Surrogate-model predictions

| formula | functional | remark | work of separation [J/m²] |
|---|---|---|---|
| CaAg(010)/BaCu₂S₂(101) | ML-predicted r2SCAN+rVV10 | this method failed a lab check: work of separation | 1.2 |
| RuB₂(100)/SrMg₂Sb₂(0001) | ML-predicted r2SCAN+rVV10 | this method failed a lab check: work of separation | 1.7 |
| ThN(100)/NdB₃O₆(10-1) | ML-predicted r2SCAN+rVV10 | this method failed a lab check: work of separation | 1.6 |
| V₅Si₃(100)/InSb(100) | ML-predicted r2SCAN+rVV10 | this method failed a lab check: work of separation | 2.7 |
| Cs(100)/Zr₅Te₆(10-11) | ML-predicted r2SCAN+rVV10 | - | 0.7 |
| P63/mcm Sc5Ge3(10-10) on Pnnm InS(100) | ML-predicted r2SCAN+rVV10 | this method failed a lab check: work of separation | 2.6 |
| MnAl(001)/PdSi(011) | ML-predicted r2SCAN+rVV10 | - | 3 |
| PdAs₂(110)/CrO₂(100) | ML-predicted r2SCAN+rVV10 | - | 1.3 |
| Pd₃S(111)/Cu(100) | ML-predicted r2SCAN+rVV10 | - | 3.3 |
| P63/m Nb3S4(10-10) on Fd-3m MgAl2O4(110) | ML-predicted r2SCAN+rVV10 | this method failed a lab check: work of separation | 1.1 |
| Hf(0001)/BaMoO₃(111) | ML-predicted r2SCAN+rVV10 | - | 3.1 |
| Bi₂GeO₅(110)/KF(100) | ML-predicted r2SCAN+rVV10 | - | 0.4 |
| Mo₅Si₃(100)/Ca₂Si(001) | ML-predicted r2SCAN+rVV10 | this method failed a lab check: work of separation | 2.1 |
| Pb(001)/ZnTiO₃(0001) interface | ML-predicted r2SCAN+rVV10 | this method failed a lab check: a work of adhesion's change between two substrates | 0.6 |
| Fd-3m Bi2Ru2O7(100) on P21/m Nb2Se3(10-1) | ML-predicted r2SCAN+rVV10 | - | 0.9 |
| YbHg(110)/NiSi(001) | ML-predicted r2SCAN+rVV10 | - | 2.4 |
| Li₂Te(111)/BP(110) | ML-predicted r2SCAN+rVV10 | - | 0.4 |
| Cd(0001) on Ti-ended Ti2SC(0001) (211 MAX structure) | ML-predicted r2SCAN+rVV10 | this method has passed no lab check, and failed one on pairs that react | 2.9 |
| In(110)/BaZnO₂(01-12) | ML-predicted r2SCAN+rVV10 | this method failed a lab check: work of separation | 0.9 |
| CuSe₂(010)/Fe₂O₃(01-12) | ML-predicted r2SCAN+rVV10 | this method failed a lab check: work of separation | 0.6 |
| Pd₇Se₂(001)/Cd(10-10) | ML-predicted r2SCAN+rVV10 | - | 2.2 |
| AlF₃(10-14)/ScAlN₂(010) [wurtzite (10-10)] | ML-predicted r2SCAN+rVV10 | - | 2.5 |
| I4/m Ti5Te4(100) on I4/mcm Co2B(110) | ML-predicted r2SCAN+rVV10 | - | 2.5 |
| Pt₂Ge(11-21)/KAlF₄(102) | ML-predicted r2SCAN+rVV10 | this method failed a lab check: work of separation | 0.3 |
| Ni₃B(010)/Ba₂TiSi₂O₈(100) | ML-predicted r2SCAN+rVV10 | this method failed a lab check: work of separation | 1.2 |
| Bi(01-12)/YCu₅(0001) | ML-predicted r2SCAN+rVV10 | - | 2 |
| ThIr₅(10-10)/YOF(0001) | ML-predicted r2SCAN+rVV10 | this method failed a lab check: work of separation | 0.8 |
| LiPd(10-11)/NbRh₃(100) | ML-predicted r2SCAN+rVV10 | - | 3.4 |
| GaP(111)B/KLaO₂(0001) | ML-predicted r2SCAN+rVV10 | - | 0.7 |
| ZrSe₂(0001)/BeO(11-20) | ML-predicted r2SCAN+rVV10 | - | 0.3 |
| Pnma NiGe(001) on I4/mcm Hf2Ge(101) | ML-predicted r2SCAN+rVV10 | - | 3.1 |
| RuO₂(100)/1T'-MoTe₂(001) | ML-predicted r2SCAN+rVV10 | - | 0.4 |